Machine-learning estimates for known or invented materials:

MnSe7Si2V3 (P-4m2) was studied in ML-r²SCAN, where its incompressibility equals 51.5 GPa.